Estimated by a model fitted to DFT

Compound, Symmetry, System, Theory, Result
BN, F-43m, C substituting for B adjacent to Hf substituting for B, surrogate HSE06, binding energy in the neutral charge state 2.3 eV
HfZrO4, Pc, "Fe_Hf-V_Zr complex, an ordered alloy", ML-HSE06, pair binding energy for a Fermi level at the conduction band's bottom -1.29 eV
HfO2, Pca21, interstitial Cr and substitutional W on the Hf site side by side, ML-predicted HSE06, binding energy (positive if they attract) (between neutral defects) 0.77 eV
rutile SnO2, P42/mnm, Ba_Sn-Mg_Sn complex, ML-HSE06, binding energy of the pair in charge state 0 2.28 eV